# ML estimates for possibly hypothetical materials

compound, symmetry, theory, lowest plasmon [eV]
Eu₃Rh₈C₆ (europium rhodium carbide), Fmmm, ML-r2SCAN, 12.5
Y4PdAu, C2/c, ML-r2SCAN, 11.9